Machine-learning estimates, not calculations

Pm-3m VTc(100) on Imma Zn2SnO4(010) [spinel (110)] | estimated r2SCAN+rVV10 (remark: this method failed a lab check: work of separation) | work of separation W_sep: 4.46 J/m²
Hf3Te2 (001)/hexagonal Co (0001) interface | estimated r2SCAN+rVV10 | work of separation W_sep: 0.97 J/m²